Task: estimate the ML-r²SCAN+U result for Mn2SiO4 in C2/m.
Answer: E_f -2.47 eV/atom

Q: What does ML-DFT (r2SCAN) give for MgNpO4 in Cmmm?
A: The high-frequency dielectric constant ε_∞ is 4.84.

Q: What does ML-PBEsol + SOC give for monoclinic Sc7Ti2Al2GaNi2 in P2/c?
A: The resistivity ρ at 300 K is 177 micro-ohm cm.

Task: estimate the ML-DFT (r2SCAN) result for monoclinic Na2LiNdB2O6 in P2_1.
Answer: ε(0) 9.4

Q: What does ML-DFT (r2SCAN) give for a NbH2/Ge(111) stack?
A: The areal energy density of the interface is 0.97 J m-2.

Q: What does ML-hybrid DFT (HSE06) give for magnesium replacing scandium (MgSc) in monoclinic YScSe3 in C2/m (remark: further charges may be stable)?
A: The charge-state transition level (0/−) referenced to the VBM is 0.00 eV.

Q: What does ML-hybrid DFT (HSE06) give for orthorhombic Rb2RuPo2 in Ibam?
A: The estimated E_gap is 0.99 eV.

Q: What does ML-r²SCAN, quasi-harmonic to first order give for triclinic Y10Zn5C2N3 in P1?
A: The average linear CTE at 300 K (r2SCAN) is 9.9 10⁻⁶/K.

Q: What does ML-r²SCAN+rVV10 give for monolayer Bi2Te3 on W(110)?
A: The unrelaxed W_sep is 3.25 J m-2.

Q: What does ML-r²SCAN+rVV10 give for tetragonal Tl2Cd5Te8 in I-4m2?
A: The bulk modulus B is 34.0 GPa.

Q: What does ML-DFT (r2SCAN) give for monoclinic BOCl in P2_1/c?
A: The E_f is -1.96 eV/atom.

Q: What does ML-hybrid DFT (HSE06) give for orthorhombic InGe3C3N in Pmm2?
A: The estimated E_gap is 1.41 eV.

Q: What does ML-DFT (r2SCAN) give for a (11-20)-oriented rhombohedral Ca4ZrO6 surface in R-3c?
A: The ionization energy is 4.71 eV.

Q: What does an ML model of a dielectric-dependent hybrid + SOC give for the K0.5Ag0.5Nb0.5Sb0.5O3/BaTiO3 heterojunction, pseudomorphic on KTa0.25Sb0.75O3(001) (remark: this method failed a lab check)?
A: The ΔE_c (BaTiO3 relative to K0.5Ag0.5Nb0.5Sb0.5O3) is -0.71 eV.

Task: estimate the ML-r²SCAN+rVV10 with HSE06 band edges result for Ce(001) on GeO2(110) (rutile structure).
Answer: n-SBH 0.27 eV

Q: What does ML-r²SCAN+rVV10 give for monolayer h-BN on a ZrSiTe electrode?
A: The unrelaxed W_sep is 0.25 J m-2.

Task: estimate the ML-DFT (r2SCAN) result for a-Si–Al–Sr–O–N (34.5 at.% Si, 1.9 at.% Al, 1.5 at.% Sr, 39.8 at.% O and 22.4 at.% N) (remark: a learned potential made the glass).
Answer: estimated electronic gap counting tail states 3.61 eV

Q: What does ML-DFT (r2SCAN) give for trigonal Cd2SeS in P3m1?
A: The conduction-band effective mass is 0.134 m_e.

Q: What does ML-DFT (r2SCAN) give for cubic TaMn2NbO12 in I2_13?
A: The E_f is -2.00 eV/atom.

Q: What does ML-r²SCAN+rVV10 with HSE06 band edges give for Eu on Sb's site in Ba2GeSb4S10 in P42/mbc (in the growth that favours it most) (remark: further charges may be stable)?
A: The energy of defect formation with the Fermi level at the gap centre is 0.39 eV.

Q: What does ML-DFT (r2SCAN) give for Tl2Ni3S4 in Fmmm (remark: without LO-TO splitting)?
A: The top zone-centre optical mode is 381 cm^-1.

Q: What does an ML model of a learned potential give for amorphous Al42Si36Sr22 oxide?
A: The ρ is 3.02 g/cc.

Task: estimate the ML-DFT (r2SCAN) result for orthorhombic RaCe2O4 in Pnma.
Answer: ε(0) 23.3

Q: What does ML-r²SCAN+rVV10 give for orthorhombic Cs3NaMg2Si2Ag4Se9 in I2_12_12_1?
A: The bulk modulus B is 28.9 GPa.

Q: What does ML-r²SCAN+rVV10 with HSE06 band edges give for the Ir(111)/NbO2(100) interface (remark: this method failed a lab check)?
A: The n-SBH is 0.68 eV.

Q: What does ML-DFT (r2SCAN) give for tetragonal Ba3ZnSn4O12 in P4/n?
A: The ε(0) is 15.8.

Task: estimate the ML-DFT (r2SCAN) result for LaAu2O4 in I41/a.
Answer: orientation-averaged linear expansion coefficient α(300 K) 7.4 10⁻⁶/K

Task: estimate the ML-HSE06 + SOC result for the In0.125Al0.6875Ga0.1875P/In0.25Ga0.75P heterojunction, pseudomorphic on GaSb(110) (remark: this method failed a lab check).
Answer: ΔE_v (In0.125Al0.6875Ga0.1875P relative to In0.25Ga0.75P) -0.29 eV

Task: estimate the ML-DFT (r2SCAN) result for orthorhombic Zr6VHg2N3O6 in Cmcm.
Answer: shear modulus G 60 GPa

Q: What does ML-r²SCAN+rVV10 with HSE06 band edges give for monolayer PdS2 on a PtTe electrode (remark: this method failed a lab check)?
A: The n-SBH is 0.83 eV.

Q: What does ML-DFT (r2SCAN) give for the (100) surface of Th2GeSi in Pmc21?
A: The E_vac − E_F is 3.08 eV.

Q: What does ML-DFT (r2SCAN) give for crystalline W3Ag on amorphous Al2O3 (remark: a learned potential made the glass; this method failed a lab check)?
A: The effective gate work function φ_m,eff is 4.36 eV.